Rough figures, taken from calculations and perturbed at random.

Entry for O-site N complexed with Li at an interstitial site in monoclinic gallium oxide: approximate PBE0 Eb (isolated defects minus complex) for N_O^+1 + Li_i^+1 -> (N_O-Li_i)^+2 = 0.2 eV.
Next is the Sn–vacancy pair in diamond (carbon), where approximate HSE06 puts the Eb (isolated defects minus complex) for EF at the VBM at about 9.45 eV.
Result for an oxygen divacancy in α-beryllium oxide (remark: v_O–v_O(+4) may not be converged), approximate PBE0 level, Eb (isolated defects minus complex) for Vac_O^+2 + Vac_O^+2 -> (Vac_O-Vac_O)^+4: -2.21 eV.
Density functional theory with approximate r2SCAN puts the Eb (isolated defects minus complex) for Al_Sc^0 + Vac_O^+1 -> (Al_Sc-Vac_O)^+1 for Sc-site Al complexed with an O vacancy defect in bixbyite scandium oxide at about 0.35 eV.
Based on approximate r2SCAN, the Eb (isolated defects minus complex) for Ca_Al^+1 + Mg_Al^0 -> (Ca_Al-Mg_Al)^+1 for Al-site Ca complexed with Al-site Mg in sapphire (alumina) (remark: the host may rearrange around Ca_Al–Mg_Al(+1)) is estimated at 0.7 eV.
Applied to B-site Be complexed with a N vacancy defect in boron nitride (BN) (F-43m) (remark: v_N can rearrange into a lower defect), approximate HSE06 gives the Eb (isolated defects minus complex) for EF at the VBM as 2.70 eV.
